Estimates from a network trained on simulations for possibly hypothetical materials (not calculations).

Within ML-r2SCAN, Zr5Ta2Te (I4/mcm) is found to have an estimated E_gap of 0.00 eV.